Machine-learning estimates, not calculations

Ni substituting for Zr and a single Cl atom replacing O side by side in monoclinic ZrO2 was studied in surrogate HSE06, where its binding energy of the -3 complex equals 1.59 eV.

Within ML-predicted HSE06, Zn at a site normally held by Mo adjacent to one Na atom in an interstitial position in bulk 2H-MoS2 is found to have a binding energy when E_F lies at the valence band's top of 0.38 eV.

Within surrogate HSE06, La on B's site next to Sr on B's site in c-BAs is found to have a E_B (neutral) of 0.3 eV.

Within ML-predicted HSE06, Cl on O's site next to interstitial O in hexagonal La2O3 is found to have a pair binding energy (Cl_O(-1) + O_i(-2) → Cl_O–O_i(-3)) of 0.57 eV.

Within surrogate HSE06, an empty B lattice site in the first coordination shell of the Se-on-N substitution in BN (F-43m) is found to have a binding energy of the complex formed via Se_N(+1) + v_B(-3) → Se_N–v_B(-2) of 4.96 eV.

Ba on Ga's site next to Li on Ga's site in hexagonal GaN was studied in estimated HSE06, where its binding energy of the pair in charge state -1 equals 1.35 eV.

Pt on Ge's site next to a vacancy of Si in SiGe, ordered as zinc blende (the real alloy is random) was studied in ML-HSE06, where its binding energy of the complex formed via Pt_Ge(0) + v_Si(-1) → Pt_Ge–v_Si(-1) equals 1.81 eV.

The Co_i defect with the Be_Si substitutional defect as its nearest neighbour in 4H-SiC was studied in estimated HSE06, where its binding energy for Be_Si(-1) + Co_i(+1) → Be_Si–Co_i(0) equals 2.6 eV.

The nearest-neighbour pair of interstitial F and Ge substituting for Al in rhombohedral LaAlO3 was studied in ML-predicted HSE06, where its binding energy (positive if they attract) (Ge_Al(+1) + F_i(+1) → Ge_Al–F_i(+2)) equals -0.13 eV.

The Fe_Hf-Cu_i complex in zircon-type HfSiO4 was studied in estimated HSE06, where its complex binding energy with E_F at mid-gap equals 1.34 eV.

A Be atom occupying a Sc site next to a F atom occupying an O site in C-type Sc2O3 was studied in surrogate HSE06, where its energy gain upon Be_Sc(-1) + F_O(+1) → Be_Sc–F_O(0) equals 0.84 eV.

The first-neighbour pair formed by I substituting for O and a single As atom replacing O in rock-salt MgO was studied in ML-predicted HSE06, where its binding energy (Fermi level at the valence band's top) equals -1.45 eV.

F on O's site next to interstitial Fe in alpha-Al2O3 (R-3c) was studied in ML-HSE06, where its defect-pair binding energy for F_O(-1) + Fe_i(0) + 2 e⁻ → F_O–Fe_i(-3) equals 1.43 eV.

Within surrogate HSE06, the 1NN complex of one Si atom in place of a host O atom with a single Ti atom replacing Sn in cassiterite (SnO2) is found to have a pair binding energy at total charge +6 of 1.36 eV.

The first-neighbour pair formed by a single N interstitial and substitutional As on the Hf site in monoclinic HfO2 (P21/c) was studied in ML-HSE06, where its stabilization energy of the pair in As_Hf(+1) + N_i(+2) → As_Hf–N_i(+3) equals 0.4 eV.

Within estimated HSE06, Fe at a Ga site paired with P at a Ga site in β-Ga2O3 (C2/m) is found to have a charge-neutral pair binding energy of 0.42 eV.

A Cu atom at an interstitial site beside I on the Te site in zinc-blende CdTe was studied in estimated HSE06, where its fixed-charge binding energy (q = 0) equals -0.1 eV.

Within ML-estimated HSE06, the N interstitial paired with the O-on-F substitution at nearest-neighbour distance in fluorite CaF2 is found to have an energy gain upon O_F(-1) + N_i(0) → O_F–N_i(-1) of 0.54 eV.

N on Ge's site next to interstitial F in diamond-cubic Ge was studied in ML-HSE06, where its binding energy of the pair in charge state 0 equals 1.13 eV.

The nearest-neighbour configuration of the Y_C substitutional defect and a single Ni interstitial in C (Fd-3m) was studied in ML-predicted HSE06, where its binding energy (attraction positive) for Y_C(0) + Ni_i(+1) → Y_C–Ni_i(+1) equals 2.72 eV.

Within ML-estimated HSE06, Mg on the Si sublattice as a nearest neighbour of substitutional Zr on the Si site in beta-Si3N4 (P63/m) is found to have a binding energy of the pair in charge state 0 of 0.55 eV.

A K atom occupying a Ga site paired with a Ga vacancy in zinc-blende GaSb was studied in estimated HSE06, where its neutral complex dissociation energy equals 1.32 eV.

An extra, interstitial sodium atom beside an extra, interstitial fluorine atom in zinc-blende InP was studied in ML-HSE06, where its E_B (neutral) equals 1.65 eV.

The nearest-neighbour pair of Mg occupying one In site and substitutional Ba on the In site in bixbyite In2O3 (Ia-3) was studied in ML-estimated HSE06, where its fixed-charge binding energy for Ba_In(-1) + Mg_In(-1) → Ba_In–Mg_In(-2) equals -0.24 eV.